# Approximate values from a learned model for materials that may not exist

ML-r²SCAN+rVV10 with HSE06 band edges gives a K(110)/InGaAs2(001) [zincblende (100)] stack (remark: this method failed a lab check) an electron barrier of -0.10 eV.
ML-r²SCAN+rVV10 with HSE06 band edges predicts that a Zr(10-11)/CaF2(111) stack (remark: this method failed a lab check) has an electron barrier of 2.21 eV.
ML-r²SCAN+rVV10 with HSE06 band edges gives a Ta2N(10-10)/SrBi2Ta2O9(110) stack (remark: this method failed a lab check) an electron barrier of 0.25 eV.
ML-r²SCAN+rVV10 with HSE06 band edges predicts that P63/mmc Be(0001) on F-43m CdTe(110) (remark: this method failed a lab check) has an electron barrier of 0.05 eV.